cubic RaSrNiTeO6 (F-43m, No. 216) was studied in ML-r2SCAN shifted to the HSE06 gap, where its refractive index at a wavelength of 589 nm equals 2.0. Within ML-r2SCAN+rVV10 shifted to the HSE06 gap, monoclinic C11H16Cl2Sr2OPd (C2, No. 5) is found to have a refractive index at a wavelength of 589 nm of 1.8. triclinic C11H12Cl3N2O2PSe (P-1, No. 2) was studied in ML-r2SCAN+rVV10 shifted to the HSE06 gap, where its refractive index at a wavelength of 589 nm equals 1.9. monoclinic TiOCl3 (P2_1, No. 4) was studied in ML-r2SCAN+rVV10 shifted to the HSE06 gap, where its refractive index at a wavelength of 589 nm equals 2.0. orthorhombic SrCaCrF7 (Pnma, No. 62) was studied in ML-r2SCAN+U shifted to the HSE06 gap, where its refractive index at a wavelength of 589 nm equals 1.5. Li3MnV(SbO4)2F2 (P-1) was studied in ML-r2SCAN+U shifted to the HSE06 gap, where its refractive index at a wavelength of 589 nm equals 2.0. tetragonal RaGa2Se4 (I4/m, No. 87) was studied in ML-r2SCAN+rVV10 shifted to the HSE06 gap, where its refractive index at a wavelength of 589 nm equals 2.5. triclinic B8H16Cl2O4Ta (P-1, No. 2) was studied in ML-r2SCAN+rVV10 shifted to the HSE06 gap, where its refractive index at a wavelength of 589 nm equals 1.7.